# Predictions of a model fitted to DFT for possibly hypothetical materials (not calculations)

With ML-r2SCAN+rVV10, we obtain for the (001) surface of LaZn2Ag (P4/mmm) a surface energy γ of 1.10 J m⁻². With ML-r2SCAN+rVV10, we obtain for glassy Ge-Sb-Fe-Al (28 at.% Sb, 11 at.% Fe and 8 at.% Al, balance Ge) (remark: a learned potential made the glass) a volumetric mass density of 5.64 g/cm3. Calculations on LaPt5 on AlN(10-10) with ML-r²SCAN yield a specific interface energy γi of 1.65 J m⁻². Calculations on AlGaSb (Al content 18.75%)/InGaSb (In content 25%), (001) orientation, at the in-plane lattice constant of InAs with ML-HSE06+SOC (remark: this method failed a lab check) yield a CBO (In₀.₂₅Ga₀.₇₅Sb relative to Al₀.₁₈₇₅Ga₀.₈₁₂₅Sb) of -0.24 eV. With ML-HSE, we obtain for K2SnTeO6 (P21/c) an ε∞ of 3.67. With ML-r²SCAN, we obtain for Hf₂Rh₅Te (P6₃/m) a predicted bandgap of 0.00 eV. Calculations on interstitial H in Li6NI2Br (I4/m) (in the growth that favours it most) with ML-r2SCAN with HSE06 band edges (remark: further charges may be stable) yield a defect formation energy at mid-gap of 0.70 eV. Calculations on a hexagonal Ti(0001) contact to rhombohedral Te₄O₉(0001) with ML-r2SCAN+rVV10 with HSE06 band edges (remark: this method failed a lab check) yield an n-type Schottky barrier height of 0.39 eV. With ML-r2SCAN+rVV10, we obtain for C9H9NO2 (P1) an elastic shear modulus of 5.9 GPa. With ML-r²SCAN, we obtain for glassy silicon tantalum oxide (Si₀.₆₆Ta₀.₃₄O₂.₁₇) (remark: a learned potential made the glass) a static dielectric constant ε0 of 6.89. Calculations on BaSc3Al9CO21 (Cm) (at 300 K) with ML-r²SCAN yield a monoisotopic lattice thermal conductivity of 6.7 W m-1 K-1. Calculations on Se on P's site in ZnP2 (P21/c) with ML-HSE (remark: further charges may be stable) yield a (+/0) level relative to the valence band maximum of 0.71 eV. Calculations on Mn(BF4)F (C2/c) with ML-r2SCAN+U yield an E_f of -3.02 eV/atom. With ML-r²SCAN, we obtain for glassy zirconium aluminum tantalum oxide (Zr₀.₆₈Al₀.₂Ta₀.₁₂O₁.₉₆) (remark: a learned potential made the glass) a static dielectric constant ε0 of 20.5. With ML-r2SCAN+U and HSE06, we obtain for Na2PtSe2 (C2/c) a low-frequency dielectric constant of 10.4. With ML-r2SCAN+rVV10, we obtain for Sr₂InSiP (P2₁/m) an average electron effective mass of 0.38 m_0.